A fitted model's guesses for possibly hypothetical materials:

We ran ML-r²SCAN and r²SCAN+rVV10 on Al2SiS (I-42d) and found that its low-frequency dielectric constant is 11.5.
We ran ML-DFT-r2SCAN on the (10-10) surface of YAs (P63/mmc) and found that its workfunction is 4.16 eV.
We ran ML-DFT-r2SCAN on Ta3Sr on amorphous Al2O3 (remark: a learned potential made the glass; this method failed a lab check) and found that its effective work function is 3.26 eV.
When InCs₆As₃ (P2₁/m, No. 11) is calculated with ML-DFT-HSE06, the ε∞ is 6.41.
We ran ML-r²SCAN with HSE06 band edges on a NbRh contact on 6H-SiC(000-1) (remark: this method failed a lab check) and found that its electron barrier height is 1.04 eV.
When Pt₃Si₂(10-1) (P2₁/m, No. 11) is calculated with ML-DFT-r2SCAN, the workfunction is 5.03 eV.
When a Mo₈P₅ contact on Ge(110) is calculated with ML-DFT-r2SCAN, the energy per unit interface area is 1.17 J/m2.
We ran ML-DFT-r2SCAN on the (100) surface of CaRh5P3 (P4/nmm) and found that its workfunction is 4.19 eV.
When CdSiN₂ (Pna2₁, No. 33) is calculated with ML-DFT-r2SCAN, the low-frequency dielectric constant is 10.6.
When PbSe₂O₈ (C2/m, No. 12) is calculated with ML-r²SCAN+rVV10 (remark: without LO-TO splitting), the ω_max(Γ) is 1017 1/cm.
We ran ML-r²SCAN+rVV10 on monolayer TiS3 on Al(110) and found that its work per unit area to rigidly separate the interface is 2.09 J/m2.
We ran an ML model of the study of a defect (r²SCAN, against HSE06's band edges) on interstitial H in BiCd2SbO6 (P21) (remark: further charges may be stable) and found that its E_form (mid-gap Fermi level, growth conditions favoring the defect) is 0.18 eV.